Rough figures, taken from calculations and perturbed at random

Calculations on Al on Hf's site next to Sr on Hf's site in monoclinic HfO2 in P21/c with approximate HSE06 (remark: the host may rearrange around Al_Hf–Sr_Hf(-1)) yield an ε(-/3-) − E_v of 1.65 eV.